Learned estimates of DFT results for materials that may not exist (not calculations)

Formula	Space group	System	Functional	Remark	Result
In3Al5O12	Ia-3d	interstitial H	an ML model of the study of a defect (r2SCAN, against HSE06's band edges)	further charges may be stable	ΔHf of the defect at EF = E_VBM + Eg/2 in its most favorable growth limit 0.16 eV
Ge4Se9	Pca2_1, orthorhombic	H interstitial (H_i), in the growth that favours it most	ML-r2SCAN+rVV10 with HSE06 band edges	further charges may be stable	formation energy for EF in the middle of the band gap 1.46 eV
GaIn2N3	Cm	Ga vacancy, in the growth that favours it most	ML-r2SCAN with HSE06 band edges	further charges may be stable	formation energy for EF in the middle of the band gap 4.71 eV
ZrCaSi2O7	C2, monoclinic	C substituting for O (C_O), in the growth that favours it most	ML-r2SCAN with HSE06 band edges	further charges may be stable	formation energy for EF in the middle of the band gap 3.92 eV
ZnSr2S3	Pnma, orthorhombic	vanadium substituting for S, in the growth that favours it most	ML-r2SCAN with HSE06 band edges	further charges may be stable	formation energy for EF in the middle of the band gap 2.62 eV
GaZnAsS	R3m, rhombohedral	Ru substituting for Ga (Ru_Ga), in the growth that favours it most	ML-r2SCAN with HSE06 band edges	further charges may be stable	formation energy for EF in the middle of the band gap 2.23 eV
Cd2LiK2SbO6	C2, monoclinic	missing Li atom (v_Li), in the growth that favours it most	ML-r2SCAN with HSE06 band edges	further charges may be stable	formation energy for EF in the middle of the band gap 1.06 eV
SiC	P3m1	H on C's site, in the growth that favours it most	ML-r2SCAN with HSE06 band edges	further charges may be stable	formation energy for EF in the middle of the band gap 1.86 eV
Ba5Ta4O15	P-3m1	F on O's site, in the growth that favours it most	ML-r2SCAN with HSE06 band edges	further charges may be stable	formation energy for EF in the middle of the band gap -1.31 eV
RbKAgP	P21/m	Sn on Ag's site, in the growth that favours it most	ML-r2SCAN+rVV10 with HSE06 band edges	further charges may be stable	formation energy for EF in the middle of the band gap 1.09 eV
Au2S	Pn-3m, cubic	missing S atom (v_S), in the growth that favours it most	ML-r2SCAN+rVV10 with HSE06 band edges	further charges may be stable	formation energy for EF in the middle of the band gap 1.62 eV
KCu4SbO4	P21	Sb on Cu's site, in the growth that favours it most	ML-r2SCAN with HSE06 band edges	further charges may be stable	formation energy for EF in the middle of the band gap 2.30 eV
Bi2AsS2	C2/m	Se on S's site, in the growth that favours it most	ML-r2SCAN+rVV10 with HSE06 band edges	further charges may be stable	formation energy for EF in the middle of the band gap 0.01 eV
K2SeS2O6	P21/c	interstitial K, in the growth that favours it most	ML-r2SCAN with HSE06 band edges	further charges may be stable	formation energy for EF in the middle of the band gap 1.68 eV
TmRbO2	R-3m, rhombohedral	O self-interstitial (O_i), in the growth that favours it most	ML-r2SCAN with HSE06 band edges	further charges may be stable	formation energy for EF in the middle of the band gap 2.32 eV
Ta3YN6	P2_1/m, monoclinic	Ti substituting for Y (Ti_Y)	an ML model of the study of a defect (r2SCAN, against HSE06's band edges)	further charges may be stable	ΔHf of the defect at EF = E_VBM + Eg/2 in its most favorable growth limit 0.73 eV
Li3PS4	I-42m	Li vacancy, in the growth that favours it most	ML-r2SCAN+rVV10 with HSE06 band edges	further charges may be stable	formation energy for EF in the middle of the band gap 0.19 eV
MgCaSrP2	Cmc2_1, orthorhombic	H interstitial (H_i)	an ML model of the study of a defect (r2SCAN+rVV10, against HSE06's band edges)	further charges may be stable	ΔHf of the defect at EF = E_VBM + Eg/2 in its most favorable growth limit 1.12 eV
LiYTe2	R-3m	Y vacancy, in the growth that favours it most	ML-r2SCAN with HSE06 band edges	further charges may be stable	formation energy for EF in the middle of the band gap 1.33 eV
BaSe	Fm-3m, cubic	Ba self-interstitial (Ba_i), in the growth that favours it most	ML-r2SCAN+rVV10 with HSE06 band edges	further charges may be stable	formation energy for EF in the middle of the band gap 1.42 eV
olivine-type Ca2SiSe4	-	Cl substituting for Se (Cl_Se), in the growth that favours it most	ML-r2SCAN+rVV10 with HSE06 band edges	further charges may be stable	formation energy for EF in the middle of the band gap 1.18 eV
Ti2Ca3O7	Pnma, orthorhombic	P interstitial (P_i), in the growth that favours it most	ML-r2SCAN with HSE06 band edges	further charges may be stable	formation energy for EF in the middle of the band gap -1.50 eV
ZnH2C4O4	C2/c	interstitial O, in the growth that favours it most	ML-r2SCAN with HSE06 band edges	further charges may be stable	formation energy for EF in the middle of the band gap 2.09 eV
SiTeS	P2_1/c, monoclinic	Sb substituting for Si (Sb_Si)	an ML model of the study of a defect (r2SCAN+rVV10, against HSE06's band edges)	further charges may be stable	ΔHf of the defect at EF = E_VBM + Eg/2 in its most favorable growth limit 1.30 eV